Estimates for ideal, clean interfaces

Crystal, Theory, Work of separation (WoS) [J m⁻²]
Cmcm ZrSi2(001) on Pm-3m NiAl(110), ML-r²SCAN+rVV10, 2.7
R-3m MoB2(10-14) on Pm-3m LaZn(100), ML-r²SCAN+rVV10, 3.2